Estimates from a network trained on simulations.

formula; theory; unrelaxed work of separation [J/m²]
AuIn2(111)/single-layer BiOCl contact; ML-r²SCAN+rVV10; 0.3
TaC(100)/single-layer BiOCl contact; ML-r²SCAN+rVV10; 0.5
monolayer MoSi2N4 on TaS2; ML-r²SCAN+rVV10; 0.3
Pb(100)/single-layer MoSe2 contact; ML-r²SCAN+rVV10; 0.4
In(101)/single-layer MoSSe (S side down) contact; ML-r²SCAN+rVV10; 0.5
Ta(111)/single-layer MoSi2N4 contact; ML-r²SCAN+rVV10; 0.6
Ga(010)/single-layer BiOCl contact; ML-r²SCAN+rVV10; 0.2
monolayer PtS2 on Au(110); ML-r²SCAN+rVV10; 0.9